Estimates, from a fitted model

Tl₃Mo₃N is characterized by an ML-estimated bulk modulus B of 73 GPa.